Estimated by a model fitted to DFT

According to ML-HSE06, the complex formed by a substitutional Al impurity at the Ga site and a substitutional Sn impurity at the Ga site in GaP (gallium monophosphide) has an association energy ((Al_{Ga}–Sn_{Ga})⁺ formed from Al_{Ga}⁰ + Sn_{Ga}⁺, energy released on pairing) of 0.02 eV.

At the ML-estimated HSE06 level, the complex formed by a substitutional Sn impurity and the Fe interstitial in cubic diamond (carbon) shows an association energy (neutral defects, energy released on pairing) of 0.44 eV.

At the estimated HSE06 level, the complex formed by a substitutional Fe impurity at the Ga site and a substitutional Re impurity at the Ga site in GaN (gallium mononitride) shows an association energy ((Fe_{Ga}–Re_{Ga})⁺ formed from Fe_{Ga}⁰ + Re_{Ga}⁺, energy released on pairing) of 0.37 eV.

According to ML-predicted HSE06, the complex formed by a substitutional S impurity and a substitutional Te impurity in Ge (germanium) has an association energy ((S_{Ge}–Te_{Ge})⁰ formed from S_{Ge}⁰ + Te_{Ge}²⁺ + 2 e⁻, energy released on pairing) of 1.67 eV.

According to ML-predicted HSE06, the complex formed by a substitutional P impurity at the Cd site and the K interstitial in CdTe (cadmium(II) telluride) has an association energy (neutral defects, energy released on pairing) of 0.93 eV.

According to ML-HSE06, the complex formed by a substitutional Y impurity at the Si site and the N interstitial in low quartz (silicon(IV) oxide) has an association energy ((Y_{Si}–N_{i})⁺ formed from Y_{Si}⁰ + N_{i}⁺, energy released on pairing) of 2.19 eV.

According to surrogate HSE06, the complex formed by a substitutional S impurity at the O site and the Fe interstitial in monoclinic hafnium(IV) oxide (space group P2_1/c, monoclinic) has an association energy ((S_{O}–Fe_{i})³⁺ formed from S_{O}⁰ + Fe_{i}³⁺, energy released on pairing) of 0.56 eV.

According to estimated HSE06, the complex formed by a substitutional O impurity at the N site and a substitutional Sb impurity at the Si site in β-trisilicon tetranitride has an association energy ((O_{N}–Sb_{Si})⁰ formed from O_{N}⁺ + Sb_{Si}⁻, energy released on pairing) of 2.46 eV.

According to ML-HSE06, the complex formed by a substitutional K impurity at the Sc site and the Cr interstitial in cubic scandium sesquioxide has an association energy ((K_{Sc}–Cr_{i})⁰ formed from K_{Sc}²⁻ + Cr_{i}²⁺, energy released on pairing) of 1.55 eV.

According to surrogate HSE06, the complex formed by a substitutional Mn impurity at the Y site and a substitutional Zr impurity at the Y site in cubic yttrium sesquioxide (space group Ia-3, cubic) has an association energy ((Mn_{Y}–Zr_{Y})⁻ formed from Mn_{Y}⁻ + Zr_{Y}⁰, energy released on pairing) of 0.57 eV.

According to surrogate HSE06, the complex formed by a substitutional La impurity at the Mo site and a substitutional O impurity at the S site in 2H-moly disulfide has an association energy ((La_{Mo}–O_{S})⁻ formed from La_{Mo}⁻ + O_{S}⁰, energy released on pairing) of 0.76 eV.

At the ML-estimated HSE06 level, the complex formed by a substitutional Ge impurity at the Al site and a substitutional P impurity at the Al site in alpha-aluminum(III) oxide (space group R-3c, rhombohedral) shows an association energy ((Ge_{Al}–P_{Al})⁺ formed from Ge_{Al}⁺ + P_{Al}⁰, energy released on pairing) of 0.52 eV.

According to ML-estimated HSE06, the complex formed by a substitutional C impurity at the In site and a substitutional Si impurity at the In site in InP (indium monophosphide) has an association energy (neutral defects, energy released on pairing) of 0.57 eV.

At the ML-predicted HSE06 level, the complex formed by a substitutional Se impurity at the As site and an As vacancy defect in GaAs (gallium monoarsenide) shows an association energy ((Se_{As}–Vac_{As})⁰ formed from Se_{As}⁺ + Vac_{As}⁻, energy released on pairing) of 0.55 eV.

At the ML-estimated HSE06 level, the complex formed by a substitutional Ag impurity at the C site and the Li interstitial in 4H-carborundum (space group P6_3mc, hexagonal) shows an association energy ((Ag_{C}–Li_{i})⁰ formed from Ag_{C}⁻ + Li_{i}⁺, energy released on pairing) of 1.54 eV.

At the ML-estimated HSE06 level, the complex formed by a substitutional Re impurity at the Ga site and the H interstitial in InGaZnO4 (indium gallium zinc oxide) (space group P2/m, monoclinic) (an ordered alloy) shows an association energy ((Re_{Ga}–H_{i})⁵⁺ formed from Re_{Ga}⁴⁺ + H_{i}⁺, energy released on pairing) of -1.1 eV.

According to ML-predicted HSE06, the complex formed by a substitutional Mo impurity at the Al site and a substitutional Ni impurity at the Al site in AlN (aluminium nitride) has an association energy ((Mo_{Al}–Ni_{Al})⁺ formed from Mo_{Al}²⁺ + Ni_{Al}⁻, energy released on pairing) of 1.13 eV.

According to ML-HSE06, the complex formed by a substitutional Na impurity at the Zr site and an O vacancy defect in monoclinic zirconium(IV) oxide has an association energy (Fermi energy at the conduction band edge, energy released on pairing) of -0.01 eV.

At the estimated HSE06 level, F on O's site next to P on O's site in beta-Ga2O3 (space group C2/m) shows an association energy (neutral defects, energy released on pairing) of 2.3 eV.

At the ML-predicted HSE06 level, the complex formed by a substitutional La impurity at the W site and a substitutional P impurity at the Se site in 2H-tungsten(IV) selenide shows an association energy ((La_{W}–P_{Se})²⁻ formed from La_{W}⁻ + P_{Se}⁻, energy released on pairing) of -0.42 eV.

At the surrogate HSE06 level, the complex formed by the K interstitial and the O interstitial in BN (boron nitride) (space group F-43m, cubic) shows an association energy ((K_{i}–O_{i})⁺ formed from K_{i}⁺ + O_{i}⁰, energy released on pairing) of 0.63 eV.

According to estimated HSE06, the complex formed by a substitutional C impurity at the La site and interstitial O in hexagonal lanthanum sesquioxide (space group P-3m1, trigonal) has an association energy ((C_{La}–O_{i})³⁻ formed from C_{La}⁻ + O_{i}²⁻, energy released on pairing) of 0.92 eV.

At the ML-HSE06 level, the complex formed by a substitutional Sc impurity at the Hf site and the Ni interstitial in hafnon (hafnium(IV) silicate) shows an association energy ((Sc_{Hf}–Ni_{i})⁺ formed from Sc_{Hf}⁻ + Ni_{i}²⁺, energy released on pairing) of 1.26 eV.

At the ML-predicted HSE06 level, the complex formed by a substitutional Zr impurity at the Ti site and a substitutional Zr impurity at the Ti site in anatase (titanium(IV) oxide) shows an association energy (neutral defects, energy released on pairing) of -0.06 eV.